Estimated by a model fitted to DFT

Pnnm Ti2Se(110) on Fm-3m Th(111)
functional: ML-estimated r2SCAN+rVV10
work of separation: 2.53 J m⁻²

CaTe(100) [Fm$\bar{3}$m] with a CoPt(101) [P4/mmm] overlayer
functional: ML-estimated r2SCAN+rVV10
remark: this method failed a lab check: work of separation
work of separation: 1.4 J m⁻²

Ti$_{5}$Si$_{3}$(10$\bar{1}$1) [P6$_{3}$/mcm] with an IrO$_{2}$(100) [P4$_{2}$/mnm] overlayer
functional: ML-estimated r2SCAN+rVV10
work of separation: 5.51 J m⁻²

Ir$_{3}$Si(001) [I4/mcm] with an Ag$_{2}$F(10$\bar{1}$0) [P$\bar{3}$m1] overlayer
functional: ML-estimated r2SCAN+rVV10
work of separation: 2.07 J m⁻²